Neural-network predictions for materials that may not exist

[ML-r2SCAN shifted to the HSE06 gap + spin-orbit coupling] rhombohedral Na2CuAg2Cl5 [R3m]: index of refraction at 589 nm = 1.9
[ML-r2SCAN+rVV10 shifted to the HSE06 gap] CsBa2Br5 [Immm]: index of refraction at 589 nm = 1.8
[ML-r2SCAN+rVV10 shifted to the HSE06 gap] monoclinic RbY(SO3)Cl2 [P21/c]: index of refraction at 589 nm = 1.7
[ML-r2SCAN shifted to the HSE06 gap] tetragonal Rb2ZnF6 [I4/mmm]: index of refraction at 589 nm = 2.2
[ML-r2SCAN+rVV10 shifted to the HSE06 gap] C11H15As3O3S [P-1]: index of refraction at 589 nm = 1.9
[ML-r2SCAN shifted to the HSE06 gap + spin-orbit coupling] tetragonal CsCaAt2Br [P4/mmm]: index of refraction at 589 nm = 2.0
[ML-r2SCAN shifted to the HSE06 gap] triclinic RaCa6Hf2As2O16 [P-1]: index of refraction at 589 nm = 1.9
[ML-r2SCAN+rVV10 shifted to the HSE06 gap] triclinic Ti2H6N8O4 [P-1]: index of refraction at 589 nm = 2.1